These notes report only estimates from a machine-learned model of what the named methods would give, not calculations or measurements. Some random noise has been added.

Going by estimated HSE06, the attachment energy (one extra neutral interstitial joining a neutral cluster, positive if bound) for one Pt atom in an interstitial position held at a vacancy whose nearest neighbours include three B in Ge (Fd-3m) should be 4.56 eV.
We consider a single Sb atom replacing O and the Al-on-Sn substitution in adjacent positions in the SnO (P4/nmm) lattice (remark: all defects neutral), for which the estimated HSE06 defect-defect binding energy is 0.3 eV.
This section concerns the Zn interstitial located at the Si(110)/Sc2Pt boundary (remark: an idealized interface), whose interfacial segregation energy in estimated r2SCAN is about -1.7 eV.
When an interstitial Pt atom bound to the vacancy-centred Se2V cluster in germanium (remark: all defects neutral) is treated with estimated HSE06, the interstitial trapping energy is 2.3 eV.
The best-site segregation energy obtained with estimated r2SCAN for As on a host lattice site at the Si(001) face beneath a layer of amorphous La0.8Si0.2O1.6 (remark: an idealized interface; a learned potential made the glass) is -0.63 eV.
Estimated HSE06 binding energy for the 1NN complex of a single C interstitial with interstitial Ru in silicon (remark: all defects neutral): about 1.3 eV.
This section concerns the Al(111)/HfC(110) (rock salt structure) interface with 9.9 P atoms per square nanometre (remark: this method has passed no lab check, and failed one on pairs that react), whose separation energy per unit area (after relaxation, impurity kept on the side that minimizes the energy) in estimated r2SCAN+rVV10 is 1.6 J/m².
Evaluating the segregation energy (best interface site versus semiconductor bulk, negative values favour pile-up) for one Be atom in place of a host Si atom placed at the Zr5Te4 (relaxed from COD 8101423)-on-Si(110) interface (remark: an idealized interface) with estimated r2SCAN gives about -2.3 eV.
Based on estimated HSE06, the binding energy for Cr on the Zn sublattice and substitutional Te on the S site on neighbouring sites in ZnS (F-43m) (remark: all defects neutral) is estimated at 0.6 eV.
The estimated HSE06 functional places the binding energy for P at a site normally held by Mo with an interstitial vanadium atom as its nearest neighbour in bulk 2H-MoS2 (remark: all defects neutral) at about 3.3 eV.
The estimated HSE06 number for the binding energy of a pair of adjacent defects in Si (Fd-3m) comprising one W atom in an interstitial position and interstitial Ti (remark: all defects neutral) is 0.7 eV.
For interstitial C sitting between the Sc3Si5 film and the Si(001) surface (remark: an idealized interface), the estimated r2SCAN solute segregation energy (energy with the dopant at its preferred interface site less that with it in the semiconductor) is about -2.9 eV.
Note that the estimated r2SCAN segregation energy for substitutional P at the boundary between Ge(001) and a film of Sc3Si5 (AlB2 type with ordered vacancies) (remark: an idealized interface) is -1.65 eV.
Note that the estimated r2SCAN best-site segregation energy (interface minus semiconductor interior) for a single Se atom replacing Ge located at the Ge(111)/Ni2Si boundary (remark: an idealized interface) is -1.88 eV.
In this work, the segregation energy (energy change on moving the dopant from inside the semiconductor to its most stable interface site) for a substitutional P atom at the Ta2Co (relaxed from COD 1524529)/Si(001) interface (remark: an idealized interface) at the estimated r2SCAN level is -0.98 eV.
